# Properties predicted by machine learning

When amorphous Si66Ba18Zr16 oxide is calculated with ML-r²SCAN (remark: a learned potential made the glass), the static dielectric constant is 8.0. When amorphous Si51Al35Y14 oxide is calculated with ML-r²SCAN (remark: a learned potential made the glass), the static dielectric constant is 6.83. When amorphous (La<sub>2</sub>O<sub>3</sub>)<sub>0.326</sub>(ZrO<sub>2</sub>)<sub>0.411</sub>(Y<sub>2</sub>O<sub>3</sub>)<sub>0.092</sub>(HfO<sub>2</sub>)<sub>0.17</sub> is calculated with ML-r²SCAN (remark: a learned potential made the glass), the static dielectric constant is 23.7. We ran ML-r²SCAN on amorphous (La<sub>2</sub>O<sub>3</sub>)<sub>0.342</sub>(SiO<sub>2</sub>)<sub>0.658</sub> (remark: a learned potential made the glass) and found that its static dielectric constant is 14.3. When amorphous In48Ga41Zn11 oxide is calculated with ML-r²SCAN (remark: a learned potential made the glass), the static dielectric constant is 14.1. We ran ML-r²SCAN on amorphous (Al<sub>2</sub>O<sub>3</sub>)<sub>0.538</sub>(B<sub>2</sub>O<sub>3</sub>)<sub>0.171</sub>(SiO<sub>2</sub>)<sub>0.291</sub> (remark: a learned potential made the glass) and found that its static dielectric constant is 6.55. We ran ML-r²SCAN on amorphous Sb38As11Se51 (remark: a learned potential made the glass) and found that its static dielectric constant is 26.1. When amorphous (HfO<sub>2</sub>)<sub>0.62</sub>(Ta<sub>2</sub>O<sub>5</sub>)<sub>0.165</sub>(Sc<sub>2</sub>O<sub>3</sub>)<sub>0.101</sub>(TiO<sub>2</sub>)<sub>0.114</sub> is calculated with ML-r²SCAN (remark: a learned potential made the glass), the static dielectric constant is 19.9. When amorphous (SnO<sub>2</sub>)<sub>0.747</sub>(In<sub>2</sub>O<sub>3</sub>)<sub>0.151</sub>(Ga<sub>2</sub>O<sub>3</sub>)<sub>0.054</sub>(ZnO)<sub>0.048</sub> is calculated with ML-r²SCAN (remark: a learned potential made the glass), the static dielectric constant is 14.8. We ran ML-r²SCAN on amorphous (ZrO<sub>2</sub>)<sub>0.743</sub>(WO<sub>3</sub>)<sub>0.164</sub>(Nb<sub>2</sub>O<sub>5</sub>)<sub>0.049</sub>(Al<sub>2</sub>O<sub>3</sub>)<sub>0.044</sub> (remark: a learned potential made the glass) and found that its static dielectric constant is 19.9. When amorphous (La<sub>2</sub>O<sub>3</sub>)<sub>0.6</sub>(HfO<sub>2</sub>)<sub>0.288</sub>(WO<sub>3</sub>)<sub>0.112</sub> is calculated with ML-r²SCAN (remark: a learned potential made the glass), the static dielectric constant is 24.5. When amorphous Al<sub>0.81</sub>B<sub>0.19</sub>O<sub>1.17</sub>N<sub>0.22</sub> is calculated with ML-r²SCAN (remark: a learned potential made the glass), the static dielectric constant is 7.9. When amorphous (SiO<sub>2</sub>)<sub>0.765</sub>(Al<sub>2</sub>O<sub>3</sub>)<sub>0.136</sub>(P<sub>2</sub>O<sub>5</sub>)<sub>0.099</sub> is calculated with ML-r²SCAN (remark: a learned potential made the glass), the static dielectric constant is 4.23. When amorphous Ge<sub>16</sub>As<sub>4</sub>S<sub>80</sub> (at.%) is calculated with ML-r²SCAN (remark: a learned potential made the glass), the static dielectric constant is 5.40. We ran ML-r²SCAN on amorphous (SnO<sub>2</sub>)<sub>0.45</sub>(ZnO)<sub>0.39</sub>(ZrO<sub>2</sub>)<sub>0.16</sub> (remark: a learned potential made the glass) and found that its static dielectric constant is 16.0. When amorphous Ge<sub>22</sub>Sb<sub>16</sub>Te<sub>15</sub>S<sub>47</sub> (at.%) is calculated with ML-r²SCAN (remark: a learned potential made the glass), the static dielectric constant is 14.3. When amorphous (GeO<sub>2</sub>)<sub>0.675</sub>(Al<sub>2</sub>O<sub>3</sub>)<sub>0.199</sub>(Bi<sub>2</sub>O<sub>3</sub>)<sub>0.126</sub> is calculated with ML-r²SCAN (remark: a learned potential made the glass), the static dielectric constant is 9.9. When amorphous N<sub>36</sub>B<sub>33</sub>H<sub>31</sub> (2.744 g/cc) is calculated with ML-r²SCAN (remark: a learned potential made the glass), the static dielectric constant is 7.36. When amorphous As13Al11Se76 is calculated with ML-r²SCAN (remark: a learned potential made the glass), the static dielectric constant is 9.8. We ran ML-r²SCAN on amorphous W<sub>12</sub>Si<sub>20</sub>Te<sub>28</sub>Se<sub>40</sub> (at.%) (remark: a learned potential made the glass) and found that its static dielectric constant is 9.8. We ran ML-r²SCAN on amorphous Nb57Mo19Al12W12 oxide (remark: a learned potential made the glass) and found that its static dielectric constant is 15.4. When amorphous WO<sub>3</sub>–Bi<sub>2</sub>O<sub>3</sub>–TiO<sub>2</sub> (86.5 mol% WO<sub>3</sub>, 8.1 mol% Bi<sub>2</sub>O<sub>3</sub>, 5.4 mol% TiO<sub>2</sub>) is calculated with ML-r²SCAN (remark: a learned potential made the glass), the static dielectric constant is 13.3. We ran ML-r²SCAN on amorphous Hf<sub>8</sub>Sb<sub>46</sub>Se<sub>46</sub> (at.%) (remark: a learned potential made the glass) and found that its static dielectric constant is 29.8. When amorphous In41Se29Te30 is calculated with ML-r²SCAN (remark: a learned potential made the glass), the static dielectric constant is 19.5. When amorphous TiO<sub>2</sub>–SnO<sub>2</sub> (60 mol% TiO<sub>2</sub>, 40 mol% SnO<sub>2</sub>) is calculated with ML-r²SCAN (remark: a learned potential made the glass), the static dielectric constant is 21.7. When amorphous B78Ca11Sc11 oxide is calculated with ML-r²SCAN (remark: a learned potential made the glass), the static dielectric constant is 6.13. We ran ML-r²SCAN on amorphous SrO–Ta<sub>2</sub>O<sub>5</sub> (92.5 mol% SrO, 7.5 mol% Ta<sub>2</sub>O<sub>5</sub>) (remark: a learned potential made the glass) and found that its static dielectric constant is 14.2. We ran ML-r²SCAN on amorphous Sn<sub>10</sub>Ge<sub>38</sub>P<sub>3</sub>Se<sub>49</sub> (at.%) (remark: a learned potential made the glass) and found that its static dielectric constant is 24.5. When amorphous Si72Zr17Ca11 oxynitride with 59% N is calculated with ML-r²SCAN (remark: a learned potential made the glass), the static dielectric constant is 10.8. We ran ML-r²SCAN on amorphous Si96Zr4 oxynitride with 5% N (remark: a learned potential made the glass) and found that its static dielectric constant is 4.23. We ran ML-r²SCAN on amorphous La36Hf27Ca22Y15 oxide (remark: a learned potential made the glass) and found that its static dielectric constant is 20.3. We ran ML-r²SCAN on amorphous (Ga<sub>2</sub>O<sub>3</sub>)<sub>0.283</sub>(In<sub>2</sub>O<sub>3</sub>)<sub>0.275</sub>(SnO<sub>2</sub>)<sub>0.333</sub>(Nb<sub>2</sub>O<sub>5</sub>)<sub>0.108</sub> (remark: a learned potential made the glass) and found that its static dielectric constant is 15.2.